Ta3Cd on top of ZrO2 by ML-r2SCAN (remark: a learned potential made the glass) → unrelaxed work of separation 1.80 J/m²